{"formula": "Al4Hf3N8", "sg": "P3m1", "xc": "ML-r²SCAN", "static permittivity": 18.7}
{"formula": "tantalum niobium thallium oxide (TaNbTl2O6)", "sg": "P2_1, monoclinic", "xc": "ML-r2SCAN+rVV10", "static permittivity": 86}
{"formula": "Rb3Li5Mn2Fe2F18", "sg": "Pmc2_1, orthorhombic", "xc": "ML-r2SCAN+U and HSE06", "static permittivity": 9.1}
{"formula": "yttrium technetium oxide (Y3TcO7)", "sg": "C222_1, orthorhombic", "xc": "ML-r2SCAN and HSE06", "static permittivity": 23.0}
{"formula": "BaGaHfSbSe6", "sg": "Pc, monoclinic", "xc": "ML-HSEsol", "static permittivity": 19.5}
{"formula": "calcium tantalum oxide (Ca8Ta16O31)", "sg": "Pm, monoclinic", "xc": "ML-r²SCAN", "static permittivity": 15.6}
{"formula": "HfGeSe3O", "sg": "Cm", "xc": "ML-r2SCAN and r2SCAN+rVV10", "static permittivity": 12.8}
{"formula": "europium lead fluoride (EuPbF7)", "sg": "Pc, monoclinic", "xc": "ML-r2SCAN and HSE06", "static permittivity": 8.2}
{"formula": "CaBr2", "sg": "R-3m", "xc": "ML-r2SCAN and r2SCAN+rVV10", "static permittivity": 5.65}
{"formula": "silver zinc scandium telluride (AgZnScTe3)", "sg": "R3m, rhombohedral", "xc": "ML-r²SCAN", "static permittivity": 15.8}
{"formula": "CsScP2Se6", "sg": "P2_1/m, monoclinic", "xc": "ML-r²SCAN", "static permittivity": 8.8}
{"formula": "rubidium radium bismuth oxide (RbRa2BiO5)", "sg": "Immm, orthorhombic", "xc": "ML-r²SCAN", "static permittivity": 19.3}